At the ML-r2SCAN+rVV10 level, KCdCuSe2 (Cmme, #67) shows an energy separation between the two lowest conduction bands of 0.34 eV. At the ML-r2SCAN level, Al5La2Rh2Cu (P4/mbm, #127) shows an Im ε_inter at ħω = 5 eV of 8.6. According to ML-r2SCAN, BaIn2Pt2 (I4/mmm, #139) has a reflectance at 550 nm of 53.7 %. At the ML-r2SCAN+rVV10 level, Eu2MgZn (P4/mmm, #123) shows a magnitude of the spin polarization at the Fermi level of 0.0 %. At the ML-r2SCAN level, Ba2Ir4Sn5 (Cmcm, #63) shows a Debye-averaged speed of sound of 2.47 km/s. At the ML-r2SCAN level, Na3Co3Ag (P-6m2, #187) shows an elastic modulus (E) of 44.9 GPa. According to ML-r2SCAN, melilite-type Tm2Be2GeO7 has a longitudinal sound velocity of 6.51 km/s. At the ML-r2SCAN level, HgCuSn2S4 (Cmcm, #63) shows a σ_abs/V for a small spherical nanoparticle in water at λ = 700–1350 nm of 5.23 μm²/μm³.